Surrogate-model predictions

Calculations on the V_Hf-K_i complex in monoclinic HfO2 with ML-predicted HSE06 yield an energy released by the reaction v_Hf(+1) + K_i(+1) → v_Hf–K_i(+2) of 1.61 eV.